Estimates for ideal, clean interfaces

1. P6<sub>3</sub>/mmc V<sub>2</sub>GaC(0001) grown on R-3m RbLuS<sub>2</sub>(0001): surrogate r2SCAN+rVV10 (remark: this method failed a lab check: work of separation) work of separation (WoS) 0.37 J m⁻²
2. R-3 Pd<sub>20</sub>Te<sub>7</sub>(01-12) grown on I4/mmm Gd<sub>2</sub>BiO<sub>2</sub>(001): surrogate r2SCAN+rVV10 work of separation (WoS) 2.8 J m⁻²
3. P4<sub>2</sub>/mnm SnO<sub>2</sub>(100) grown on Fm-3m Na<sub>2</sub>S(111): surrogate r2SCAN+rVV10 work of separation (WoS) 0.56 J m⁻²
4. P-6m2 TaN(10-10) grown on Pnma SrNbO<sub>3</sub>(010): surrogate r2SCAN+rVV10 work of separation (WoS) 2.4 J m⁻²
5. Pm-3m SrTl(110) grown on C2/m NiPS<sub>3</sub>(001): surrogate r2SCAN+rVV10 (remark: this method failed a lab check: work of separation) work of separation (WoS) 0.79 J m⁻²
6. Fm-3m PaAs(100) grown on Fm-3m Ag(111): surrogate r2SCAN+rVV10 work of separation (WoS) 1.66 J m⁻²
7. P6<sub>3</sub>/mmc PdTe(10-10) grown on Pm-3m CsPbCl<sub>3</sub>(110): surrogate r2SCAN+rVV10 (remark: this method failed a lab check: work of separation) work of separation (WoS) 0.28 J m⁻²
8. P6<sub>3</sub>/mmc PtSn(10-11) grown on I-42d CuAlTe<sub>2</sub>(001): surrogate r2SCAN+rVV10 (remark: this method failed a lab check: work of separation) work of separation (WoS) 1.07 J m⁻²
9. P-3m1 Ti2O(0001) on Pnma Ba3GeO(010): surrogate r2SCAN+rVV10 (remark: this method failed a lab check: work of separation) work of separation (WoS) 1.47 J m⁻²
10. I4/mmm Na<sub>2</sub>HgO<sub>2</sub>(001) grown on P-6m2 GaSe(0001): surrogate r2SCAN+rVV10 work of separation (WoS) 0.27 J m⁻²
11. Sn-terminated SrSnO<sub>3</sub>(010) (orthorhombic perovskite structure)–Ag(001) interface: surrogate r2SCAN+rVV10 (remark: this method failed a lab check: a work of adhesion's change between two substrates) interfacial cleavage energy 1.24 J m⁻²
12. R-3m RbLaS2(10-11) on P4/nmm PrOBr(001): surrogate r2SCAN+rVV10 work of separation (WoS) 0.23 J m⁻²